ML-r2SCAN meta-GGA predicts that amorphous Ge14Se20Te52S14 (remark: a learned potential made the glass) has an ε(0) of 19.5.
ML-r2SCAN meta-GGA predicts that melt-quenched amorphous palladium-zirconium (53 at.% Pd and 47 at.% Zr) (remark: a learned potential made the glass) has a mass density of 8.61 g cm⁻³.
ML-r²SCAN+rVV10 gives YSbBr6 (space group C2) an estimated electronic band gap of 3.22 eV.
ML-r²SCAN+rVV10 predicts that the (011̄2) surface of Cs₂PdAg₂ (space group R3̄m, no. 166) has a surface energy of 0.29 J/m².
an ML model of the study of adsorption in HSE06 (starting from r²SCAN's structures) predicts that the (112) surface of Cu₃GaMg₂ (space group P4/mmm, no. 123) has an adsorption energy E_ads of OH calculated with the HSE06 hybrid functional of -0.94 eV.
ML-r2SCAN meta-GGA predicts that the (11-21) surface of Lu6NbSn2 (space group P-62m) has a surface energy of 1.22 J/m².
an ML model of the study of adsorption in HSE06+D4 (starting from r²SCAN's structures) gives the (112) surface of CrRh₂Pt (space group P4/mmm, no. 123) an adsorption energy E_ads of CO calculated using HSE06 with the D4 dispersion correction of -2.32 eV.
ML-r²SCAN+U predicts that TiSnO₄ (space group Cmmm, no. 65) has a compression modulus of 222 GPa.